Surrogate-model predictions (not calculations):

Calculations on the (001) face of TmTa5B12 in Pmmm with ML-r2SCAN yield a work function Φ of 3.6 eV. Calculations on SrO(100) (Fm-3m) grown on CaHBr(001) (P4/nmm) with ML-r²SCAN+rVV10 with HSE06 band edges yield a valence band offset Ev(SrO) − Ev(CaHBr) of 2.6 eV. Calculations on C4H4Li2O6 in C2221 with ML-r²SCAN and r²SCAN+rVV10 yield an electronic part of the relative permittivity (εel) of 2.4. Calculations on Si-site Tm in beta-silicon triboride with ML-HSE06 (remark: further charges may be stable; 4f levels left out) yield a (0/-1) CTL above the VBM of 1.1 eV. Calculations on ZnGa5Co2Ru2 in P1 with ML-r2SCAN yield an unscreened plasma frequency of 2.4 eV. With ML-r²SCAN+rVV10, we obtain for a Sb2S3(100) (Pnma)/RhSi(110) (P213) junction (remark: this method failed a lab check) a work of separation of 0.9 J/m^2. Calculations on Ca2NiPdO6 in P21/c (for T = 300 K) with ML-r²SCAN+U yield an isotopically pure lattice thermal conductivity of 7 W/(m·K). Calculations on SiAs4O12 in P21/c with ML-r²SCAN+U yield a shear modulus G of 66 GPa. Calculations on the (001) surface of TiRuSn in I4/mmm with ML-RPBE yield a RPBE adsorption energy of C of 3.5 eV. With ML-r2SCAN, we obtain for TaWCo2 in Cmmm a ΔEf of 0.0 eV/atom. Calculations on Li2Se(111) (Fm-3m) grown on LaNbO4(010) (C2/c) with ML-r²SCAN+rVV10 with HSE06 band edges yield a valence band offset Ev(Li2Se) − Ev(LaNbO4) of 2.9 eV. With ML-r²SCAN with HSE06 band edges, we obtain for ScPt/F-terminated diamond(111) (remark: this method failed a lab check) an n-type SBH of 0.5 eV.